Estimates, from a fitted model

compound | ML-estimated enthalpy of formation [eV/atom]
AgS$_{2}$Tm | -1.52
FeNdS$_{3}$ | -1.50
GeSe$_{0.864}$S$_{0.036}$ | -0.27
KAg2 | -0.02
Nd0.7Ho0.3Tl3 | -0.39
SnBrI | -0.66
Ag$_{15}$Si$_{4}$ | 0.05
orthorhombic BiMgSe$_{3}$ (#19) | -0.71